| Compound | Space group | Method | Estimated energy band gap [eV] |
|---|---|---|---|
| Cu2Sn3SO9 | P4/nmm | ML-HSE06 | 0.68 |
| Na2AuF3 (sodium gold fluoride) | C2/m | ML-HSE06 | 3.26 |
| Sc-Ta-Mn compound ScTa4Mn5 | P4/mmm | ML-HSE06 | 0.00 |
| Rb2SrYPaAlTe7 | P-1 | ML-HSE06 | 2.10 |
| Sn3SeS2 | Immm | ML-HSE06 | 0.00 |
| Y2AlTe (yttrium aluminum telluride) | Cmcm | ML-HSE06 | 0.00 |
| Y2MnO2Se2 | C2/m | ML-HSE06 | 2.79 |
| Li3SiTe3 | Cmm2 | ML-HSE06 | 2.45 |
| Sn15CdTe16 (tin cadmium telluride) | Im-3m | ML-HSEsol | 0.00 |
| C3Hg4LiN7O | P-1 | ML-HSE06 | 2.50 |
| ordered K0.5Li0.5ReF8 | P4/nmm | ML-HSE06 | 4.30 |
| Ca5La2S8 (calcium lanthanum sulfide) | I-4m2 | an ML model of an optimally tuned hybrid with spin-orbit coupling | 3.30 |
| AgCo2Te4 | Fd-3m | ML-HSE06 | 0.00 |
| Sc4FeSiAs2PS2 | P3m1 | ML-HSE06 | 0.00 |
| Rb2Cr2O7 (rubidium chromium oxide) | C2/c | ML-DD-r2SCANH | 6.42 |
| LiTlHfCl6 (lithium thallium hafnium chloride) | P-31c | ML-HSE06 | 4.42 |
| Mg3LaAs3 (magnesium lanthanum arsenide) | R3c | ML-G0W0 with spin-orbit coupling | 1.65 |
| Cs-La-In-Bi compound CsLa2InBi4 | Cmme | ML-HSE06 | 0.00 |
| RaScP3Pb4Se11 | P21/m | ML-HSE06 | 1.95 |
| C12H11N3O2 | P-1 | ML-HSE06 | 3.24 |
| ZnGa6SnAs8 (zinc gallium tin arsenide) | F-43m | ML-HSE06 | 0.88 |
| CuHgPu2O8 (copper mercury plutonium oxide) | Pm | an ML model of an optimally tuned hybrid with spin-orbit coupling | 2.17 |
| Co3Ga5O12 (cobalt gallium oxide) | Ia-3d | ML-HSE06 | 3.84 |
| RbMoBr6 (rubidium molybdenum bromide) | C2/c | ML-HSE06 | 0.73 |
| CaGa2SiO6 | P-1 | ML-HSE06 | 5.37 |
| Be6Si5O12 | I-43m | ML-HSE06 | 6.05 |
| Si3H5C3S3N | P-1 | ML-HSE06 | 4.22 |
| Sr2YGa3Si3TeO17 | P-42m | ML-HSE06 | 4.98 |
| Ti15Tl2VFe4S36 | I-4 | ML-HSE06 | 0.47 |
| Na7MgAl7TcF32 | P1 | ML-HSE06 | 3.80 |
| Bi4V2W2O17 (bismuth vanadium tungsten oxide) | P1 | ML-HSE06 | 3.63 |
| ZrO(NO3)2 | Pna21 | ML-HSE06 | 5.03 |